monoclinic HO5Rb5Si (C2/m, #12) was studied in ML-r²SCAN (remark: without LO-TO splitting), where its highest optical phonon frequency at Γ equals 3098 cm^-1.

Within ML-r²SCAN, monoclinic copper zirconium oxide (Cu3ZrO5) (P21, #4) (remark: without LO-TO splitting) is found to have a highest optical phonon frequency at Γ of 684 cm^-1.

tetragonal CdN2Si (I-42d, #122) was studied in ML-r2SCANh (remark: without LO-TO splitting), where its highest optical phonon frequency at Γ equals 907 cm^-1.

Within ML-r2SCAN+rVV10, rhombohedral actinium iodide (AcI3) (R-3, #148) (remark: without LO-TO splitting) is found to have a highest optical phonon frequency at Γ of 130 cm^-1.

Within ML-r2SCAN+rVV10, rhombohedral lanthanum silicide (La2Si) (R-3m, #166) (remark: without LO-TO splitting) is found to have a highest optical phonon frequency at Γ of 208 cm^-1.

rhombohedral aluminum boride (AlB) (R-3m, #166) was studied in ML-r2SCAN+rVV10 (remark: without LO-TO splitting), where its highest optical phonon frequency at Γ equals 776 cm^-1.

Within ML-r²SCAN, tetragonal Mn3Ru4Al intermetallic (I4/mmm, #139) (remark: without LO-TO splitting) is found to have a highest optical phonon frequency at Γ of 305 cm^-1.

rhombohedral AsBiLiO5Sb (R32, #155) was studied in ML-r2SCAN+D4 (remark: without LO-TO splitting), where its highest optical phonon frequency at Γ equals 783 cm^-1.

hexagonal Al2Br3Ce3O6 (P63/m, #176) was studied in ML-r2SCAN+U (remark: without LO-TO splitting), where its highest optical phonon frequency at Γ equals 848 cm^-1.

trigonal Al2K2O7P2 (P-3m1, #164) was studied in ML-r²SCAN (remark: without LO-TO splitting), where its highest optical phonon frequency at Γ equals 1150 cm^-1.

Within ML-r²SCAN, hexagonal calcium aluminum nitride (Ca3AlN3) (P63/m, #176) (remark: without LO-TO splitting) is found to have a highest optical phonon frequency at Γ of 723 cm^-1.

trigonal barium calcium oxide (BaCa2O3) (P-3m1, #164) was studied in ML-PBE0 (remark: without LO-TO splitting), where its highest optical phonon frequency at Γ equals 494 cm^-1.